- FeTiSnO6 (P21/c): ML-r²SCAN+U shifted to the HSE06 gap refractive index at 589 nm (along c) 2.8
- C6H7AuN4 (P-1): ML-r²SCAN+rVV10 shifted to the HSE06 gap refractive index at 589 nm (along c) 1.8
- BaBiO2Br (#148): ML-r²SCAN shifted to the HSE06 gap refractive index at 589 nm (along c) 2.0
- Fr2AuAsS4 (#57): ML-r²SCAN+rVV10 shifted to the HSE06 gap refractive index at 589 nm (along c) 2.3
- Sb3ClO6 (#58): ML-r²SCAN+rVV10 shifted to the HSE06 gap refractive index at 589 nm (along c) 2.2
- SrLa4Sc4TiSe15 (#51): ML-r²SCAN shifted to the HSE06 gap refractive index at 589 nm (along c) 3.4
- AlHfV3Se8 (R3m): ML-r²SCAN shifted to the HSE06 gap refractive index at 589 nm (along c) 3.4
- CsSmSiTe4 (#19): ML-r²SCAN+rVV10 shifted to the HSE06 gap refractive index at 589 nm (along c) 2.9
- Bi4GeO7 (I-42m): ML-r²SCAN+rVV10 shifted to the HSE06 gap refractive index at 589 nm (along c) 2.6
- Ca3GeI2 (#71): ML-r²SCAN+rVV10 shifted to the HSE06 gap refractive index at 589 nm (along c) 3.1
- Ba7Bi4O (#12): ML-r²SCAN shifted to the HSE06 gap with spin–orbit coupling refractive index at 589 nm (along c) 3.4
- CuPdBiS3 (P212121): ML-r²SCAN shifted to the HSE06 gap refractive index at 589 nm (along c) 4.7
- Sc2Se2BrF (#25): ML-r²SCAN+rVV10 shifted to the HSE06 gap refractive index at 589 nm (along c) 2.3
- WGe2O4 (#58): ML-r²SCAN+U shifted to the HSE06 gap refractive index at 589 nm (along c) 2.8
- PbAc2S4 (P63): ML-r²SCAN shifted to the HSE06 gap refractive index at 589 nm (along c) 2.8
- Li2BaHfF8 (#82): ML-r²SCAN shifted to the HSE06 gap refractive index at 589 nm (along c) 1.5
- SrSnBr4 (P2/m): ML-r²SCAN+rVV10 shifted to the HSE06 gap refractive index at 589 nm (along c) 2.1
- Tl2MoF6 (#164): ML-r²SCAN+U shifted to the HSE06 gap refractive index at 589 nm (along c) 1.8
- PbSbFeTiO6 (#146): ML-r²SCAN+U shifted to the HSE06 gap refractive index at 589 nm (along c) 2.5
- AgCaNb2O6F (#74): ML-r²SCAN shifted to the HSE06 gap refractive index at 589 nm (along c) 2.1
- Rb2BaZnF6 (#123): ML-r²SCAN shifted to the HSE06 gap refractive index at 589 nm (along c) 1.5
- Sr3GaSbO7 (#107): ML-r²SCAN+U shifted to the HSE06 gap refractive index at 589 nm (along c) 1.9
- Rb7Al3IF21 (#148): ML-r²SCAN shifted to the HSE06 gap with spin–orbit coupling refractive index at 589 nm (along c) 1.5
- CsAgZnSe2 (Cmme): ML-r²SCAN+rVV10 shifted to the HSE06 gap refractive index at 589 nm (along c) 2.4
- Pr2SnO5 (#55): ML-r²SCAN shifted to the HSE06 gap refractive index at 589 nm (along c) 2.1
- LiTmS2 (#166): ML-r²SCAN shifted to the HSE06 gap refractive index at 589 nm (along c) 2.4
- TeSO4 (#164): ML-r²SCAN shifted to the HSE06 gap refractive index at 589 nm (along c) 2.1
- PdS6Br2 (#2): ML-r²SCAN+rVV10 shifted to the HSE06 gap refractive index at 589 nm (along c) 2.7
- Tl2CdAu4S4 (#72): ML-r²SCAN shifted to the HSE06 gap refractive index at 589 nm (along c) 3.2
- Fr2Pb2Si2O7 (#164): ML-r²SCAN shifted to the HSE06 gap refractive index at 589 nm (along c) 1.9
- C10H9N (#14): ML-r²SCAN shifted to the HSE06 gap refractive index at 589 nm (along c) 1.9
- Y3AuSnS7 (#156): ML-r²SCAN shifted to the HSE06 gap refractive index at 589 nm (along c) 2.7